crystal & functional & remark & barrier height Φ$_{Bn}$ [eV] \\
\hline
cubic TiIr$_3$ (110)/rhombohedral NaTmS$_2$ (10$\bar{1}$4) & ML-r2SCAN+rVV10 with HSE06 band edges & this method failed a lab check; 4f levels left out & 1.02 \\
orthorhombic Y$_3$Ge$_5$ (001)/orthorhombic KO (010), fit 4 & ML-r2SCAN+rVV10 with HSE06 band edges & this method failed a lab check & 1.87 \\
delafossite PtCoO$_2$ (0001)/chalcopyrite MgGeP$_2$ (100) & ML-r2SCAN+rVV10 with HSE06 band edges & this method failed a lab check & 1.24 \\
Chevrel-phase Mo$_3$Te$_4$ (10$\bar{1}$1)/trigonal Sm$_2$O$_2$Se (01$\bar{1}$1) & ML-r2SCAN+rVV10 with HSE06 band edges & this method failed a lab check; 4f levels left out & 2.10 \\
C2/m Ni3Sn4(100) on Pbam PbZrO3(001) & ML-r2SCAN+rVV10 with HSE06 band edges & this method failed a lab check & 1.00 \\
hexagonal MnAs (10$\bar{1}$0)/orthorhombic CaZrO$_3$ (100) & ML-r2SCAN+rVV10 with HSE06 band edges & this method failed a lab check & 1.68 \\
tetragonal NbAs (103)/rhombohedral Sb$_2$Te$_3$ (0001) & ML-r2SCAN+rVV10 with HSE06 band edges & this method failed a lab check & -0.11 \\
MAX-phase Ti$_2$AlN (0001)/orthorhombic Ba$_2$ZnBi$_2$ (010) & ML-r2SCAN+rVV10 with HSE06 band edges & this method failed a lab check & 0.07 \\
tetragonal TaAs (001)/tetragonal InGaSb$_2$ (001) [zincblende (100)] & ML-r2SCAN+rVV10 with HSE06 band edges & this method failed a lab check & 0.11 \\
tetragonal CoPt (100)/trigonal CaCd$_2$As$_2$ (10$\bar{1}$1) & ML-r2SCAN+rVV10 with HSE06 band edges & this method failed a lab check & 0.41 \\
rhombohedral PdCoO$_2$ (0001)/cubic NaCl (100), fit 2 & ML-r2SCAN+rVV10 with HSE06 band edges & this method failed a lab check & 1.41 \\
cubic RuAl (111)/trigonal HfS$_2$ (0001) & ML-r2SCAN+rVV10 with HSE06 band edges & this method failed a lab check & 0.26 \\
tetragonal TiAl$_3$ (112)/rock-salt LuN (100) & ML-r2SCAN+rVV10 with HSE06 band edges & this method failed a lab check & -0.16 \\
trigonal HfTe$_2$ (0001)/hexagonal CaAgP (10$\bar{1}$0) & ML-r2SCAN+rVV10 with HSE06 band edges & this method failed a lab check & 0.36 \\
Pm-3m FeCo(110) on Cmcm BaPdS2(110) & ML-r2SCAN+rVV10 with HSE06 band edges & this method failed a lab check & 0.04 \\
fcc Au (111)/tetragonal ZnSiAs$_2$ (110) & ML-r2SCAN+rVV10 with HSE06 band edges & this method failed a lab check & 1.09 \\
trigonal SiTe$_2$ (01$\bar{1}$1)/tetragonal AlInP$_2$ (100) [zincblende (110)] & ML-r2SCAN+rVV10 with HSE06 band edges & this method failed a lab check & 1.06 \\
hexagonal AuSn (0001)/trigonal MgAl$_2$C$_2$ (0001) & ML-r2SCAN+rVV10 with HSE06 band edges & this method failed a lab check & 1.80 \\
MAX-phase V$_2$GaC (0001)/trigonal Si$_3$N$_4$ (10$\bar{1}$0) & ML-r2SCAN+rVV10 with HSE06 band edges & this method failed a lab check & 3.71 \\
C49 ZrSi$_2$ (001)/cubic GaSb (110) & ML-r2SCAN+rVV10 with HSE06 band edges & this method failed a lab check & 0.39 \\
tetragonal CoPt (001)/cubic ZnS (110), fit 3 & ML-r2SCAN+rVV10 with HSE06 band edges & this method failed a lab check & 1.25 \\
hexagonal C (0001)/tetragonal ThOS (001) & ML-r2SCAN+rVV10 with HSE06 band edges & this method failed a lab check & -0.04 \\
C15 YRh$_2$ (100)/hexagonal CdS (10$\bar{1}$0) & ML-r2SCAN+rVV10 with HSE06 band edges & this method failed a lab check & 0.16 \\
orthorhombic Ir$_2$Si (010)/X$_1$-La$_2$SiO$_5$ (100) & ML-r2SCAN+rVV10 with HSE06 band edges & this method failed a lab check & 2.88 \\